The following values are all machine-learning estimates of the named functional's results, rather than calculations or measurements. Some random noise has been added.

According to ML-predicted hybrid DFT (HSE06), the binding energy (positive if they attract) (between neutral defects) for a complex of an iron interstitial defect and a hydrogen interstitial defect (Fe$_{i}$–H$_{i}$) in m-HfO$_2$ equals 1.2 eV.
Using ML-predicted hybrid DFT (HSE06), we find that the association energy (energy cost of separating the pair) for neutral defects for the Ba_Zn–Mo_Zn pair in zincblende ZnS (F-43m) is 0.6 eV.
For reference, the ML-predicted hybrid DFT (HSE06) complex binding energy for neutral defects (positive = bound) for a pair made of vanadium substituting for Hf and Be substituting for Hf in zircon-type hafnium silicate is 5.80 eV.
At the ML-predicted hybrid DFT (HSE06) level, the binding energy (positive if they attract) (between neutral defects) for the (Mnᵢ + Cuᵢ) complex in ferroelectric orthorhombic HfO₂ is 0.7 eV.
With ML-predicted hybrid DFT (HSE06), the pair dissociation energy (energy needed to split the neutral pair into isolated neutral defects) for the Hf_W substitutional defect paired with Si substituting for S at nearest-neighbour distance in monolayer WS2 is 0.2 eV.
Property: binding energy (positive if they attract) (between neutral defects); system: Si on O's site next to interstitial Ni in rutile SnO2 (P42/mnm); ML-predicted hybrid DFT (HSE06) value: 1.3 eV.
The E_bind (neutral defects, positive = bound) for Ga substituting for Zr adjacent to a Si vacancy in zircon-type ZrSiO4, according to ML-predicted hybrid DFT (HSE06), is 0.2 eV.
Estimated association energy (positive = bound) for neutral pair from neutral constituents for a vacant Si site paired with an Au-on-Si substitution in alpha-quartz silicon dioxide (ML-predicted hybrid DFT (HSE06)): 2.8 eV.
According to ML-predicted hybrid DFT (HSE06), the binding energy (neutral defects, positive means attraction) for the Ti-Cr pair (Ti_{i}–Cr_{i}) in 2H-WSe2 (P6_3/mmc) equals 2.5 eV.
The ML-predicted hybrid DFT (HSE06) value of the pair binding energy for neutral defects (energy cost of separating the pair) for Cd on Zn's site next to interstitial W in zinc-blende ZnS (F-43m) is 0.1 eV.
Within ML-predicted hybrid DFT (HSE06), the E_b for neutral pair from neutral constituents (positive = bound) for Sn on the La site neighboring a B interstitial (Sn_La–B_i) in hexagonal La2O3 (P-3m1, no. 164) comes to about 2.6 eV.
With the ML-predicted hybrid DFT (HSE06) functional, the binding energy (positive if they attract) (between neutral defects) for a pair made of Bi on the Se site and C on the Se site in zincblende zinc monoselenide works out to about 0.7 eV.
In this work, the binding energy (positive if they attract) (between neutral defects) for the Mn_{i}–Ba_{Al} center in alpha-Al2O3 at the ML-predicted hybrid DFT (HSE06) level is about 5.99 eV.
Density functional theory with ML-predicted hybrid DFT (HSE06) puts the E_bind (energy released on pairing) for neutral defects for the vacancy-strontium pair (v_Se–Sr_W) in 2H-tungsten(IV) selenide at about 2.1 eV.
